{"formula": "Na₂RuS₃", "sg": "Cmc2₁, no. 36", "case": "missing Na atom", "xc": "ML-DFT-HSE06", "remark": "further charges may be stable", "(-/0) level relative to the valence band maximum [eV]": 0.50}
{"formula": "SiP₂O₇", "sg": "P6₃/m, no. 176", "case": "Si-site vanadium", "xc": "ML-DFT-HSE06", "remark": "further charges may be stable", "(-/0) level relative to the valence band maximum [eV]": 3.55}
{"formula": "ZnBiO₂Br", "sg": "Cmcm, no. 63", "case": "O-site N", "xc": "ML-DD-RSH-CAM", "remark": "further charges may be stable", "(-/0) level relative to the valence band maximum [eV]": 1.61}
{"formula": "AgZn2AlTe4", "sg": "I-42m", "case": "Te vacancy", "xc": "ML-DD-RSH-CAM", "remark": "further charges may be stable", "(-/0) level relative to the valence band maximum [eV]": 1.58}